Estimates, from a fitted model

For each compound: ML-estimated heat of formation [eV/atom]; ML-estimated volume per atom [Å³ per atom]
Na3Co3Sb2S2O15: -1.7 12.3
Li5As3: -0.65 16.8
Ho₆V₂P₂S₃O₁₆: -3.1 13.8
TbSe2: -1.8 23
SrH2WO4: -2.1 11.7
Yb₂CdTe₄: -1.2 34
CsNdSe2: -2.0 34
Yb₇W: 0.05 35